compound  functional  remark  effective workfunction Φ_eff [eV]
AlIr on amorphous ZrO2 with 4.5 O/nm² between them  ML-DFT-r2SCAN  a learned potential made the glass; this method failed a lab check  4.36